Learned estimates of DFT results for known or invented materials:

[an ML model of a learned potential] amorphous Al64Si19La17 oxide: ρ_mass = 3.51 g/cm3
[an ML model of a learned potential] a-Si0.51Sr0.32Mg0.17O1.51: ρ_mass = 3.24 g/cm3
[an ML model of a learned potential] a-Ge0.13Si0.07Te0.45S0.35: ρ_mass = 4.05 g/cm3
[an ML model of a learned potential] a-Si0.62Sc0.38O1.81: ρ_mass = 2.71 g/cm3